Task: estimate the ML-r2SCAN meta-GGA result for intermetallic NaHf2 (space group Fd-3m).
Answer: bulk modulus K 54 GPa

Task: estimate the ML-HSE06 hybrid DFT result for Mg incorporated on the Cu sublattice in stannite Cu2CdGeTe4 (remark: further charges may be stable).
Answer: E(+1/0) - E_VBM 0.68 eV

Q: What does ML-r2SCAN meta-GGA give for the (3-1-21) face of Cd3IrO6 (cadmium iridium oxide) (space group R-3)?
A: The surface energy per unit area is 0.97 J m-2.

Q: What does ML-r2SCAN meta-GGA give for a-Al2O3 with a crystalline Mo3YN4 overlayer (remark: a learned potential made the glass; this method failed a lab check)?
A: The Φ_m,eff is 3.46 eV.

Task: estimate the ML-r²SCAN+rVV10 result for amorphous silicon-tellurium-selenium (29 at.% Si, 61 at.% Te and 10 at.% Se) (remark: a learned potential made the glass).
Answer: ΔE_form -0.03 eV atom⁻¹

Q: What does ML-HSE06 + SOC give for the In0.125Ga0.875As0.8125P0.1875/InAlP (In fraction 0.3125) interface, coherently strained to (001)-oriented In0.625Al0.375As (remark: this method failed a lab check)?
A: The barrier height for holes going from the first layer to the second layer is 0.62 eV.

Q: What does ML-HSE06 hybrid DFT give for a Sr self-interstitial in Cs2SrGeO4 (space group P21/c) (remark: further charges may be stable)?
A: The E(+1/0) - E_VBM is 4.56 eV.

Q: What does ML-r2SCAN meta-GGA give for HfTi2ZnBi2O10 (space group Pmmn)?
A: The bulk modulus K is 112 GPa.

Task: estimate the ML-r2SCAN meta-GGA result for amorphous Ti22.6Ge8.8La2.4O66.3 (remark: a learned potential made the glass).
Answer: static dielectric constant 20.5

Task: estimate the ML-r2SCAN meta-GGA result for the Cr–Mn exchange defect in intermetallic Mn15Cr (space group P-6m2) (charge: 0).
Answer: energy cost of swapping two nearby atoms -0.32 eV

Task: estimate the ML-r²SCAN+rVV10 result for K(110) bonded to Ti-terminated Ti3AlC2(0001) (312 MAX structure) (remark: this method failed a lab check).
Answer: work of separation (WoS) 1.08 J m-2

Task: estimate the ML-r²SCAN+rVV10 result for C10H14N8O2 (space group P-1).
Answer: E_f -0.20 eV atom⁻¹